Neural-network predictions for possibly hypothetical materials (not simulated directly).

Task: estimate the ML-r2SCAN result for a dilute Mn solute in Pd (Fm-3m).
Answer: heat of solution from its element -1.64 eV

Q: What does ML-r2SCAN with HSE06 band edges give for Ce on Lu's site in Lu2O3 (Ia-3) (remark: further charges may be stable)?
A: The transition level above valence band (+1/0) is 3.29 eV.

Task: estimate the ML-r2SCAN+U result for Tb2CoSnO6 (P2_1/c).
Answer: formation energy -2.86 eV/atom

Task: estimate the ML-r2SCAN result for HfCu4Au (F-43m).
Answer: bulk modulus 174 GPa

Q: What does ML-r2SCAN with HSE06 band edges give for a N(O) center in double perovskite Sr2YSbO6 (remark: further charges may be stable)?
A: The transition level above valence band (0/-1) is 2.52 eV.

Q: What does ML-r2SCAN give for Cs3LaNb2O8 (P-3m1)?
A: The hole mass is 7.0 m_e.

Task: estimate the ML-r2SCAN result for a-N76B11C9Nb4 (remark: a learned potential made the glass; the modulus is about 15% above a fully relaxed glass's).
Answer: Young's modulus 50.1 GPa

Q: What does ML-r2SCAN+rVV10 give for RuIn3 (101) covered by NaBr (100) (remark: this method failed a lab check)?
A: The work of separation is 0.37 J/m².